According to ML-r2SCAN+rVV10 with HSE06 band edges, CuPd(110) in contact with BaO(001) has a barrier height Φ<sub>Bn</sub> of 1.80 eV. According to ML-r2SCAN+rVV10, amorphous 53.1ZnO·23.5Al<sub>2</sub>O<sub>3</sub>·23.5MgO (remark: a learned potential made the glass) has a Young's modulus (Y) of 110 GPa. According to ML-DFT (r2SCAN), a single germanium impurity atom in palladium has a solution energy E<sub>sol</sub> (elemental solute reference) of -1.45 eV. According to ML-r2SCAN+rVV10, ordered Cd<sub>0.5</sub>Mg<sub>0.5</sub>Te (No. 115) has a direction-averaged coefficient of linear thermal expansion (CLTE) at 300 K of 4.9 ×10⁻⁶ K⁻¹. According to ML-DFT (r2SCAN), Fe<sub>62</sub>Zr<sub>22</sub>Ni<sub>10</sub>Ta<sub>6</sub> glass (remark: a learned potential made the glass; the modulus is about 15% above a fully relaxed glass's) has a Young's modulus (Y) of 116 GPa. At the ML-r2SCAN+rVV10 with HSE06 band edges level, Cu(001) in contact with LaPO<sub>4</sub>(010) shows a barrier height Φ<sub>Bn</sub> of 3.40 eV. At the ML-HSE06+SOC level, the In<sub>0.25</sub>Al<sub>0.375</sub>Ga<sub>0.375</sub>Sb–In<sub>0.8125</sub>Al<sub>0.1875</sub>As<sub>0.75</sub>P<sub>0.25</sub> heterointerface, (110) orientation, at the in-plane lattice constant of GaSb (remark: this method failed a lab check) shows a VBO (first layer relative to the second layer) of 0.68 eV. According to ML-DFT (r2SCAN), amorphous 37Al<sub>2</sub>O<sub>3</sub>·24.4La<sub>2</sub>O<sub>3</sub>·31.9SiO<sub>2</sub>·6.7Ta<sub>2</sub>O<sub>5</sub> (remark: a learned potential made the glass) has an estimated band gap E<sub>g</sub> including band-tail states of 4.28 eV. According to ML-DFT (r2SCAN), U2Al4Pd9Pt12 (I4/mmm) has a K<sub>0</sub> of 201 GPa. According to ML-DFT (r2SCAN), CuW<sub>5</sub>Ta<sub>6</sub> (No. 47) has a plasma frequency ω<sub>p</sub> of 4.62 eV. At the ML-r2SCAN with HSE06's shift level, amorphous Al70La30 oxide (remark: a learned potential made the glass; this method failed a lab check) shows an estimated optical band gap (Tauc) of 6.03 eV. At the ML-r2SCAN+rVV10 level, VSeO<sub>3</sub> (2L) (remark: this method failed a lab check) shows an interfacial work of separation of 0.438 J/m².